Mg3In4Bi (space group C2/m); ML-r²SCAN; interband ε2 (1.25 eV): 49.1
Ti₄Ru₃Zn (space group I4/mmm, #139); ML-r²SCAN; interband ε2 (1.25 eV): 32.8
ScGa (space group Pmc21); ML-r²SCAN; interband ε2 (1.25 eV): 25.3
Sr₂MgAg₃ (space group P3̄m1, #164); ML-r²SCAN; interband ε2 (1.25 eV): 17.6
La₃Ag₃Ba₂ (space group Cmcm, #63); ML-r²SCAN; interband ε2 (1.25 eV): 26.1
Nb₃Pt₄In (space group Pmma, #51); ML-r²SCAN; interband ε2 (1.25 eV): 42.5
MgZrAlGa (space group Pmmm, #47); ML-r²SCAN; interband ε2 (1.25 eV): 16.5
ordered Ba₀.₅Sr₀.₅Sc₂ (space group F4̄3m, #216); ML-r²SCAN; interband ε2 (1.25 eV): 27.4
Sc₃InGa₃Sn₄ (space group P4/nmm, #129); ML-r²SCAN; interband ε2 (1.25 eV): 43.9
Zr₂S (space group P4/nmm, #129); ML-r²SCAN; interband ε2 (1.25 eV): 26.0
Mn₄WNi (space group F4̄3m, #216); ML-r²SCAN; interband ε2 (1.25 eV): 49.3
PtCuGa₄ (space group P4/mmm, #123); ML-r²SCAN; interband ε2 (1.25 eV): 21.9
Si₅Nb (space group Cmmm, #65); ML-r²SCAN; interband ε2 (1.25 eV): 20.7
La₂LiZn₃Ga₄ (space group P4̄m2, #115); ML-r²SCAN; interband ε2 (1.25 eV): 24.1
HoSiAs (space group Pnma, #62); ML-r²SCAN; interband ε2 (1.25 eV): 16.0
Ti₄As (space group I4/m, #87); ML-r²SCAN; interband ε2 (1.25 eV): 34.1